a-SiO2–HfO2–SrO (66 mol% SiO2, 22 mol% HfO2, 12 mol% SrO) was studied in ML-r²SCAN+rVV10 (remark: a learned potential made the glass), where its avg. bond length equals 1.921 Å.
Within ML-r²SCAN+rVV10, a-HfO2–Al2O3–La2O3–ZrO2 (52.9 mol% HfO2, 14.2 mol% Al2O3, 14.8 mol% La2O3, 18.1 mol% ZrO2) (remark: a learned potential made the glass) is found to have an avg. bond length of 2.170 Å.
a-ZrO2–Ta2O5–SrO (59.4 mol% ZrO2, 14.3 mol% Ta2O5, 26.3 mol% SrO) was studied in ML-r²SCAN+rVV10 (remark: a learned potential made the glass), where its avg. bond length equals 2.218 Å.
a-Ge54F46 (at.%, density 2.053 g/cm³) was studied in ML-r²SCAN+rVV10 (remark: a learned potential made the glass), where its avg. bond length equals 2.212 Å.
a-Al0.54Lu0.46O0.947N0.368 was studied in ML-r²SCAN+rVV10 (remark: a learned potential made the glass), where its avg. bond length equals 2.059 Å.
amorphous Fe58Co15B18W9 was studied in ML-r²SCAN (remark: a learned potential made the glass), where its avg. bond length equals 2.501 Å.
amorphous Zr25La32Cu27Ni16 was studied in ML-r²SCAN (remark: a learned potential made the glass), where its avg. bond length equals 3.138 Å.
a-Al2O3–SrO–TiO2 (46 mol% Al2O3, 32.1 mol% SrO, 21.9 mol% TiO2) was studied in ML-r²SCAN+rVV10 (remark: a learned potential made the glass), where its avg. bond length equals 2.067 Å.
a-Te62Se38 (at.%) was studied in ML-r²SCAN+rVV10 (remark: a learned potential made the glass), where its avg. bond length equals 2.684 Å.
Within ML-r²SCAN, amorphous Co41Mo31Hf14Nb14 (remark: a learned potential made the glass) is found to have an avg. bond length of 2.784 Å.
a-Ni49Co25N26 (at.%, density 2.477 g/cm³) was studied in ML-r²SCAN+rVV10 (remark: a learned potential made the glass), where its avg. bond length equals 2.117 Å.
a-Ga32P8Te60 (at.%) was studied in ML-r²SCAN+rVV10 (remark: a learned potential made the glass), where its avg. bond length equals 2.643 Å.
a-BaO–Bi2O3–La2O3–Nb2O5 (59.2 mol% BaO, 18.3 mol% Bi2O3, 18.3 mol% La2O3, 4.2 mol% Nb2O5) was studied in ML-r²SCAN+rVV10 (remark: a learned potential made the glass), where its avg. bond length equals 2.496 Å.
amorphous Zn76Sn17C7 oxide was studied in ML-r²SCAN+rVV10 (remark: a learned potential made the glass), where its avg. bond length equals 1.977 Å.
Within ML-r²SCAN+rVV10, a-P2O5–La2O3–Ta2O5–Nb2O5 (48 mol% P2O5, 29 mol% La2O3, 21 mol% Ta2O5, 2 mol% Nb2O5) (remark: a learned potential made the glass) is found to have an avg. bond length of 2.052 Å.
amorphous Ta62B38 was studied in ML-r²SCAN (remark: a learned potential made the glass), where its avg. bond length equals 2.678 Å.
a-As25P75 was studied in ML-r²SCAN+rVV10 (remark: a learned potential made the glass), where its avg. bond length equals 2.281 Å.
amorphous Fe59Cr14Zr10P17 alloy (at.%) was studied in ML-r²SCAN (remark: a learned potential made the glass), where its avg. bond length equals 2.654 Å.
Within ML-r²SCAN+rVV10, a-Y2O3–ZrO2 (37 mol% Y2O3, 63 mol% ZrO2) (remark: a learned potential made the glass) is found to have an avg. bond length of 2.221 Å.
Within ML-r²SCAN+rVV10, amorphous Ta70Mo30 oxide (remark: a learned potential made the glass) is found to have an avg. bond length of 1.938 Å.
Within ML-r²SCAN+rVV10, a-In7Te24Se69 (at.%) (remark: a learned potential made the glass) is found to have an avg. bond length of 2.564 Å.
Within ML-r²SCAN+rVV10, a-Hf0.82Si0.18O1.85N0.1 (remark: a learned potential made the glass) is found to have an avg. bond length of 2.049 Å.
Within ML-r²SCAN+rVV10, a-Ge39Sb23S38 (at.%) (remark: a learned potential made the glass) is found to have an avg. bond length of 2.482 Å.
Within ML-r²SCAN+rVV10, amorphous Hf44Ti37La15Al4 oxide (remark: a learned potential made the glass) is found to have an avg. bond length of 2.119 Å.